Estimates, from a fitted model

# ML-estimated fundamental gap [eV]; ML-estimated thermal conductivity λ [W/(cm K)]; ML-estimated melting point [K]; ML-estimated Youngs modulus [GPa]
K2CuO2: 1.67 0.0249 1146 51
AgSi1.27Fe0.73O4: 2.43 0.0258 1321 137
Zn1.9Mg0.1SeMoO7: 4.27 0.0155 1038 53
LaNdO3: 5.06 0.0218 2478 152
CsErZnSe2.25S0.75: 2.68 0.0098 1516 45.1
CsK0.18Mo1.82S6 (Fd-3m): 1.73 0.0144 967 20.4
NaPrSe2: 2.76 0.0226 1627 58
Bi0.92Dy0.08VO4: 2.65 0.0169 1245 91